Estimates for ideal, clean interfaces

At the ML-estimated r²SCAN+rVV10 level, P-6m2 WN(10-10) on P63/mmc CuAlO2(10-10) (remark: this method failed a lab check: work of separation) shows an ideal work of separation of 0.97 J m⁻².

At the ML-estimated r²SCAN+rVV10 level, the Ag2F(10-10) [P-3m1]/TiAl3(112) [I4/mmm] interface shows an ideal work of separation of 2.48 J m⁻².

According to ML-estimated r²SCAN+rVV10, the BaAg2(112) [Imma]/ZrO2(111) [Fm-3m] interface (remark: this method failed a lab check: work of separation) has an ideal work of separation of 1 J m⁻².

At the ML-estimated r²SCAN+rVV10 level, La(111) on NaTaO3(001) (orthorhombic perovskite structure) (remark: this method failed a lab check: a work of adhesion's change between two substrates) shows an ideal work of separation of 1.52 J m⁻².

At the ML-estimated r²SCAN+rVV10 level, the NdTe(100) [Fm-3m]/Cu2CdSiTe4(001) [I-42m] interface (remark: this method failed a lab check: work of separation) shows an ideal work of separation of 0.89 J m⁻².

At the ML-estimated r²SCAN+rVV10 level, the ScGe(010) [Cmcm]/AuSn(10-10) [P63/mmc] interface shows an ideal work of separation of 1.49 J m⁻².

At the ML-estimated r²SCAN+rVV10 level, the TiB(001) [Pnma]/Mo3B2(201) [P4/mbm] interface shows an ideal work of separation of 5.02 J m⁻².

According to ML-estimated r²SCAN+rVV10, the HfRu(100) [Pm-3m]/MnSb(10-10) [P63/mmc] interface has an ideal work of separation of 2.93 J m⁻².